Estimates, from a fitted model

# ML-estimated bandgap [electronvolts]; ML-estimated atomic volume [Å³]
Ti2La2S2O5 (I4/mmm), 1.94 15.84
Ag0.696Cs0.232Na2.07YCl6, 4.81 26.3
La0.85Zn0.15P, 0.55 25.7
Cu1.4Ag0.6ZnSnSe4 (I-4), 0.96 23.8
SmCu0.99K0.01O2, 3.27 16.56
Cs2Hf0.91Nb0.21I5.79, 1.66 43.0
Mg0.96Mn0.04S (F-43m), 4.47 18.14
MgTe3, 0.86 31.1
Ga2Zn2S5, 3.15 20.0
Cs2Ge3Sb2S10, 2.52 27.7
InLa4SbO9, 3.72 16.18
Sr0.99Al12Bi0.01O19, 7.40 9.28
Hg0.8Sr0.2O (F-43m), 2.23 16.74
CeOSbS2, 0.97 21.3
NaAl0.35Te1.65O6, 2.88 12.13
Na3SnTe3, 1.48 32.6
Sc0.5Mo0.5AgP2S6, 1.71 21.3
BiSc0.9In0.1Se3, 0.69 26.0
Al1.7Ag0.04Se2.96, 2.87 25.0
Cs2SmAgCl6, 4.74 31.3
Li0.2Ag0.8InSe2, 1.37 26.2
NaAl2AgSe4, 2.75 25.0
PbCu4S3, 1.11 17.80
Bi4F3IS4 (P4/nmm), 1.45 22.7
Cs0.05Rb0.95Cl, 8.29 36.2
BaTe2O7 (I41/amd), 2.87 14.12
In2SnPbSe6, 1.29 27.4
ErAl3S6, 3.05 20.8
AlSmBa2Te5, 1.42 35.3
In3CsS5, 2.58 26.9
Ge0.1Pb0.9Se0.93S0.07, 0.28 28.2
Al2Li2SiS6, 4.43 20.4